Rough figures, taken from calculations and perturbed at random.

The approximate r2SCAN E_seg at the most stable site for boron in gold at 500 K is -0.35 eV.
With the approximate r2SCAN (Ansatz, unrelaxed) functional, the electron SBH shift for B substituting for Si in plane 3 (site 1, 4 Si neighbors) at the a-Ti0.50Si0.50/Si interface, sample 20 works out to about 0.54 eV.
We report the approximate PBE0 E(5+/4+) - E_VBM for Al on Sc's site next to N on O's site in cubic Sc2O3 (Ia-3) (remark: Al_Sc–N_O(+5) can rearrange into a lower defect; the host may rearrange around Al_Sc–N_O(+5)) as about 1.17 eV.
The approximate HSE06 E(4+/2+) - E_VBM for a vacancy of O next to a vacancy of O in alpha-quartz SiO2 (P3221) (remark: v_O–v_O(+4) may not be converged; v_O–v_O(+2) may not be converged) is about 1.79 eV.
The approximate HSE06 prediction for the metastable E(2+/1+) - E_VBM of Hf incorporated on the In sublattice paired with an O monovacancy (HfIn–VO) in ZnGaInO4 (P2/m, long-range-ordered alloy) is about 2.44 eV.
The E(1+/0) - E_VBM that approximate PBE0 assigns to Mg incorporated on the Si sublattice paired with interstitial O (Mg_{Si}–O_{i}) in β-Si3N4 (remark: Mg_Si–O_i(+1) can rearrange into a lower defect; Mg_Si–O_i(0) can rearrange into a lower defect; Mg_Si–O_i can rearrange into a lower defect) is about 1.00 eV.
The approximate r2SCAN+rVV10 functional places the W_sep for t-HfO2 (001) on a PdS2 (001) substrate at 0.07 J/m².
Note on Si incorporated on the Al sublattice paired with Sr incorporated on the La sublattice (SiAl–SrLa) in rhombohedral AlLaO3 (R-3c): binding energy E_b (positive means attraction) for (Si_{Al}-Sr_{La})^{0} from Si_{Al}^{1+} + Sr_{La}^{1-} with approximate PBE0 is 0.05 eV.
Here the W_sep for Be (10-10) on a monoclinic ZrO2 (11-1) substrate (remark: this method failed a lab check: work of separation) is given by approximate r2SCAN+rVV10 as 1.2 J/m².
What does approximate HSE06 give for the bulk-to-interface segregation energy ΔE_seg (In0.25Ga0.75As bulk reference) of Se incorporated on the As sublattice at the In0.25Ga0.75As-on-GaAs(001) interface (1.56 × 10¹⁴ atoms per square centimeter)? 0.0 eV.
The value we adopt for the approximate HSE06 + SOC conduction band offset E_c(In0.1875Al0.8125As) − E_c(GaAs0.6875Sb0.3125) of GaAs0.6875Sb0.3125/In0.1875Al0.8125As on GaAs0.6875Sb0.3125(001) is about 0.42 eV.
Within the approximate r2SCAN approximation, the interstitial energy in the Si0.75Ge0.25 interior with respect to the main interface site for Na_i at the Si/Si0.75Ge0.25(001) heterointerface (1.66 × 10¹⁴ atoms per square centimeter) (remark: the alloy is an ordered stand-in) takes the value -0.02 eV.
The short answer is that the approximate r2SCAN upper bound on the 3D migration barrier for F diffusing interstitially in α-quartz GeO2 (q = +1) is about 1.11 eV.
